Machine-learning estimates, not calculations

{"formula": "Pnma GdScO3(001) on Fm-3m NaI(110)", "xc": "surrogate r2SCAN+rVV10", "ideal work of separation (W_sep) [J m-2]": 0.5}
{"formula": "Mg (10-10) (P6_3/mmc)/CaGeN2 (110) (I-42d) stack", "xc": "surrogate r2SCAN+rVV10", "remark": "this method failed a lab check: work of separation", "ideal work of separation (W_sep) [J m-2]": 1.3}
{"formula": "Pnma SnS(100) on P-3m1 MgBe2N2(0001)", "xc": "surrogate r2SCAN+rVV10", "ideal work of separation (W_sep) [J m-2]": 0.4}
{"formula": "NaScO2 (0001) (R-3m)/K3Bi (10-10) (P6_3/mmc) stack", "xc": "surrogate r2SCAN+rVV10", "ideal work of separation (W_sep) [J m-2]": 1}
{"formula": "Ca(111) on SrF2(110) (fluorite structure)", "xc": "surrogate r2SCAN+rVV10", "remark": "this method failed a lab check: a work of adhesion's change between two substrates", "separation work [J m-2]": 0.6}
{"formula": "CrO2 (101) (P4_2/mnm)/Ti2AlN (0001) (P6_3/mmc) stack", "xc": "surrogate r2SCAN+rVV10", "ideal work of separation (W_sep) [J m-2]": 5.9}
{"formula": "Ta2Se (001) (P4/nmm)/Hf2Ge (211) (I4/mcm) stack", "xc": "surrogate r2SCAN+rVV10", "ideal work of separation (W_sep) [J m-2]": 1.1}
{"formula": "Si (110) (Fd-3m)/BaO (100) (Fm-3m) stack", "xc": "surrogate r2SCAN+rVV10", "ideal work of separation (W_sep) [J m-2]": 1.1}
{"formula": "TbZn (100) (Pm-3m)/Y2Ge2O7 (001) (P4_32_12) stack", "xc": "surrogate r2SCAN+rVV10", "remark": "this method failed a lab check: work of separation", "ideal work of separation (W_sep) [J m-2]": 2.2}
{"formula": "ZrTe (10-10) (P-6m2)/PtSn2 (111) (Fm-3m) stack", "xc": "surrogate r2SCAN+rVV10", "ideal work of separation (W_sep) [J m-2]": 0.6}
{"formula": "BaTe (100) (Fm-3m)/AgYTe2 (100) (P-42_1m) stack", "xc": "surrogate r2SCAN+rVV10", "ideal work of separation (W_sep) [J m-2]": 0.3}
{"formula": "ZnSiO3 (100) (C2/c)/MgB4 (001) (Pnma) stack", "xc": "surrogate r2SCAN+rVV10", "ideal work of separation (W_sep) [J m-2]": 2.5}